Output of a DFT surrogate (not simulated directly).

rhombohedral KNdTe2(0001) on top of monoclinic Lu2WO6(001) by ML-r2SCAN+rVV10 (remark: this method failed a lab check) → work of interfacial separation 0.5 J/m2
Ga21Sb19Se60 glass by an ML model of a learned potential → density (d) 4.9 g/cc
C11H19N3O3 in P212121, No. 19 by ML-r2SCAN+rVV10 → hole effective mass 12 m0
Co2NiSe6 in Im-3m, No. 229 by ML-r²SCAN → bulk modulus 90 GPa
RuMn3Zr3SrO12 in R-3, No. 148 by ML-r2SCAN+U → bulk modulus 175 GPa
K3ScP2O8(10-11) surface in P-3, No. 147, from the bulk band edges by ML-HSE → ionisation energy 6.5 eV
amorphous Hf0.9Ge0.1O1.9 on Si by ML-r2SCAN with hybrid band edges (remark: a learned potential made the glass; this method failed a lab check) → conduction-edge offset (barrier for electrons) 1.5 eV
PdNi2B in Cmcm, No. 63 by ML-r²SCAN → resistivity ρ at 300 K 11 uOhm cm